Rough figures, taken from calculations and perturbed at random

We ran approximate HSE06 on a complex of Zr at a Si site and the Si vacancy in alpha-quartz SiO2 (P3221) (remark: Zr_Si–v_Si(-2) can rearrange into a lower defect; Zr_Si–v_Si(-2) may not be converged; Zr_Si–v_Si can rearrange into a lower defect) and found that its position of the -1/-2 level above the VBM is 5.91 eV.
We ran approximate HSE06 on substitutional Al on the Hf site in the first coordination shell of one Ti atom in place of a host Hf atom in monoclinic HfO2 and found that its ε(0/-1) above the valence band maximum is 1.09 eV.
When Ga at a site normally held by Hf next to Y at a site normally held by Zr in HfZrO4 (Pc) (an ordered alloy) is calculated with approximate HSE06 (remark: Ga_Hf–Y_Zr(-4) can rearrange into a lower defect; some electrons of Ga_Hf–Y_Zr(-4) may be the host's own; the host may rearrange around Ga_Hf–Y_Zr(-4)), the position of the -2/-4 level above the VBM is 5.39 eV.
When F on O's site next to a vacancy of Al in α-Al2O3 is calculated with approximate HSE06 (remark: the host may rearrange around F_O–v_Al(+1)), the +1/0 ionization level above the VBM is 1.01 eV.
When a complex of a C_B substitution and an O_N substitution in h-BN (P63/mmc) is calculated with approximate HSE06, the (0/-1) level measured from the valence band maximum is 5.41 eV.
When a complex of nitrogen at an oxygen site and phosphorus in place of one silicon atom in hafnon, HfSiO4 is calculated with approximate HSE06, the energy of the 0/-2 transition above the valence band top is 6.15 eV.
When a vacant Al site paired with S at a site normally held by N at nearest-neighbour distance in wurtzite AlN is calculated with approximate HSE06 (remark: S_N–v_Al can rearrange into a lower defect), the transition level above valence band (+1/0) is 1.63 eV.
We ran approximate HSE06 on Na on Mg's site next to a vacancy of Mg in rock-salt MgO and found that its 0/-1 charge-state transition energy above the VBM is 0.3 eV.